Estimates, from a fitted model

Columns: ML-estimated lowest direct gap [electron-volts]; ML-estimated volume per atom [Å³]; ML-estimated E_g [electronvolts]; ML-estimated room-temperature thermal conductivity [W/(cm K)]
SrDyAgS3 = 2.86, 22.9, 2.62, 0.012
KCdZr0.03P1.97Se6 = 2.47, 27.1, 2.29, 0.009
LuNbNiBi2O8 = 2.71, 12.96, 2.42, 0.011
AlAgSe1.88S0.12 = 2.51, 23.8, 2.63, 0.0057
PbTbAgSe3 = 1.66, 25.5, 1.21, 0.0058
Sc2AlSe2BrCl4 = 3.23, 26.6, 2.82, 0.016
LiBa(SbS3)2 = 2.39, 24.9, 2.05, 0.008
La0.48Bi1.52S3 = 1.36, 25.3, 0.93, 0.0064
BiSeCl (bismuth selenide chloride) = 1.74, 27.4, 1.52, 0.010
NaYTe2 = 2.78, 31.4, 2.29, 0.020
AgF0.9H0.1 = 2.83, 14.60, 2.72, 0.0073
Cd0.88Zn0.12O = 2.09, 12.78, 2.58, 0.042
Tl2CdSiS4 = 2.74, 25.0, 2.51, 0.0056
CsCa0.98Ga0.02Cl2.8I0.2 = 7.09, 32.7, 7.19, 0.008
Tl2Cr2TeS3 = 1.12, 21.9, 0.63, 0.011
Sn0.98In0.02S = 1.28, 24.6, 1.09, 0.013
Cs2AgBiBr2.68I3.32 = 2.20, 40.1, 2.06, 0.0030
Al0.765B0.255In1.96Ga1.02P4 = 2.19, 22.0, 2.03, 0.055
Cl6Te = 3.09, 30.0, 2.67, 0.011
W0.99Re0.01S2 = 1.92, 17.75, 2.05, 1.1
Cu0.98Zn0.02InTe2 = 0.97, 29.5, 0.99, 0.042
NbCd2BiO6 = 3.42, 13.50, 2.85, 0.013
Ba3Eu4W3O18 = 2.49, 14.36, 3.45, 0.026
SO = 4.12, 19.49, 3.51, 0.043
Ba0.54Ca0.46TiO3 = 3.79, 12.17, 3.43, 0.033
Cd3O2Cl2 = 3.58, 17.95, 3.27, 0.023
Ca2BeGe2O7 = 6.07, 12.44, 5.57, 0.025
Ti4GaO8 = 1.32, 10.57, 0.62, 0.029
V2MoBr3N3O11 = 2.14, 16.78, 1.93, 0.015
Sr2TbNbO6 = 4.67, 14.19, 3.81, 0.022
RhB3P3 = 1.61, 11.92, 1.59, 0.23
Ca5Nb4O15 = 4.45, 12.42, 4.06, 0.019